Estimated by a model fitted to DFT

## quartz-type germanium oxide, Zr–S complex (Zr_Ge–S_O)
ML-predicted HSE06 results
remark: shallow levels aren't counted
transition level above valence band (+4/+3): 0.43 eV

## monoclinic HfO2 (P21/c), Sr on Hf's site next to interstitial Na
estimated HSE06 results
remark: shallow levels aren't counted
transition level above valence band (+1/-1): 1.05 eV

## 3C-carborundum, migration of the Fe interstitial, q = +1
estimated HSE06 results
migration barrier: 2.18 eV

## indium gallium zinc oxide (InGaZnO4) (P2/m), Ga–Al complex (Ga_Zn–Al_In), alloy in an ordered configuration
estimated HSE06 results
binding energy (positive if they attract) (Fermi level at the valence band's top): -0.03 eV